Values estimated by a neural network for known or invented materials (not calculations):

We ran ML-r2SCAN with HSE06 band edges on PtSn deposited on AlN(10$\bar{1}$0) (remark: this method failed a lab check) and found that its Φ$_{Bn}$ is 3.15 eV.
We ran ML-r2SCAN with HSE06's shift on amorphous Zn$_{31.5}$B$_{14.8}$O$_{53.7}$ (remark: a learned potential made the glass; this method failed a lab check) and found that its predicted optical gap E$_{opt}$ from Tauc extrapolation is 3.35 eV.
When the Re(10$\bar{1}$0)/1L phosphorene junction is calculated with ML-r2SCAN+rVV10, the work of adhesion W$_{adh}$ for rigid separation is 4.82 J/m^2.
We ran ML-r2SCAN+rVV10 on Ti$_{3}$P$_{6}$Se$_{12}$S$_{4}$O$_{2}$ (P3m1, trigonal) and found that its E$_{f}$ is -0.73 eV atom⁻¹.
We ran ML-r2SCAN with HSE06 band edges on NiSi$_{2}$ deposited on α-Ga$_{2}$O$_{3}$(0001) (remark: this method failed a lab check) and found that its Φ$_{Bn}$ is 0.56 eV.
We ran ML-DFT (r2SCAN) on CuPdAs$_{2}$O$_{7}$ (P$\bar{1}$, triclinic) and found that its hole effective mass is 8.7 m_0.
When the (001) surface of Pt3Ca2Si (P4/mmm) is calculated with ML-DFT (r2SCAN), the energy of hydrogen adsorption with the regularized-restored SCAN (r²SCAN) functional is -0.48 eV.
We ran ML-r2SCAN+rVV10 with HSE06 band edges on Imma BaPbO3(001) on Cmc21 BaMgF4(010) and found that its valence band lineup (film measured from the substrate) is 3.12 eV.